Machine-learning estimates, not calculations

With ML-predicted r²SCAN+rVV10, we obtain for Mg(10-10) (P6$_3$/mmc) on Ta$_2$AlC(0001) (P6$_3$/mmc) a work of separation of 3.4 J/m².

With ML-predicted r²SCAN+rVV10, we obtain for Pm-3m AuZn(110) on Fm-3m Al(110) a work of separation of 2.3 J/m².

With ML-predicted r²SCAN+rVV10, we obtain for V$_3$Ge(111) (Pm-3n) on Ta$_3$B$_2$(110) (P4/mbm) a work of separation of 5.2 J/m².

With ML-predicted r²SCAN+rVV10, we obtain for LaRh$_2$(111) (Fd-3m) on ZrMo$_2$(111) (Fd-3m) a work of separation of 4.7 J/m².

Calculations on ScNi$_2$(110) (Fd-3m) on Ni$_2$Ge(101) (Pnma) with ML-predicted r²SCAN+rVV10 yield a work of separation of 3.8 J/m².

With ML-predicted r²SCAN+rVV10, we obtain for LaMg$_3$(111) (Fm-3m) on Cu$_3$Au(111) (Pm-3m) a work of separation of 2.8 J/m².

Calculations on Cu$_3$TaS$_4$(110) (P-43m) on NaI(110) (Fm-3m) with ML-predicted r²SCAN+rVV10 yield a work of separation of 0.5 J/m².

With ML-predicted r²SCAN+rVV10, we obtain for Fm-3m Th(100) on I4/mcm Mo5Si3(101) a work of separation of 3.4 J/m².

Calculations on RuSi(110) (P2$_1$3) on CaTe(100) (Fm-3m) with ML-predicted r²SCAN+rVV10 yield a work of separation of 0.9 J/m².

With ML-predicted r²SCAN+rVV10, we obtain for Pm-3m FeRh(110) on P63/mmc Ti2AlN(0001) a work of separation of 4.7 J/m².

Calculations on Bi$_4$Se$_3$(0001) (R-3m) on TiSi$_2$(001) (Fddd) with ML-predicted r²SCAN+rVV10 yield a work of separation of 0.8 J/m².

With ML-predicted r²SCAN+rVV10, we obtain for Dy(0001) (P6$_3$/mmc) on MnPd(110) (P4/mmm) a work of separation of 3.2 J/m².

Calculations on Fm-3m Th(100) on P4132 Ta3Al2C(100) with ML-predicted r²SCAN+rVV10 yield a work of separation of 3.6 J/m².

With ML-predicted r²SCAN+rVV10, we obtain for MnPt(101) (P4/mmm) on LiPd(0001) (P-6m2) a work of separation of 3.4 J/m².

With ML-predicted r²SCAN+rVV10, we obtain for GaSb(110) (F-43m) on TiNiSn(110) (F-43m) a work of separation of 2.6 J/m².

Calculations on P-3m1 MgCl2(0001) on I-42d CuInS2(101) with ML-predicted r²SCAN+rVV10 yield a work of separation of 0.2 J/m².

Calculations on WC(11-20) (P-6m2) on TbPO$_4$(110) (I4$_1$/amd) with ML-predicted r²SCAN+rVV10 (remark: this method failed a lab check: work of separation) yield a work of separation of 1.9 J/m².

Calculations on V(100) (Im-3m) on HfSiO$_4$(110) (I4$_1$/amd) with ML-predicted r²SCAN+rVV10 (remark: this method failed a lab check: work of separation) yield a work of separation of 1.8 J/m².

With ML-predicted r²SCAN+rVV10, we obtain for Cd(0001) on rock salt-type HfN(110) (remark: this method has passed no lab check, and failed one on pairs that react) a work of separation of 2.1 J/m².

Calculations on Y$_2$C(0001) (R-3m) on TbHg(110) (Pm-3m) with ML-predicted r²SCAN+rVV10 yield a work of separation of 2.1 J/m².

Calculations on Ru(0001) on zabuyelite-type Li$_2$CO$_3$(001) with ML-predicted r²SCAN+rVV10 (remark: this method failed a lab check: a work of adhesion's change between two substrates) yield a work of separation of 0.5 J/m².

With ML-predicted r²SCAN+rVV10, we obtain for Zn(0001) on B-terminated aluminium diboride-type ZrB$_2$(0001) (remark: this method has passed no lab check, and failed one on pairs that react) a work of separation of 2.6 J/m².

Calculations on Sc(0001) on anti-CdI2-type Nb$_2$C(01−11) with ML-predicted r²SCAN+rVV10 (remark: this method has passed no lab check, and failed one on pairs that react) yield a work of separation of 3.5 J/m².

With ML-predicted r²SCAN+rVV10, we obtain for Rh$_2$P(110) (Fm-3m) on Ni(111) (Fm-3m) a work of separation of 3.5 J/m².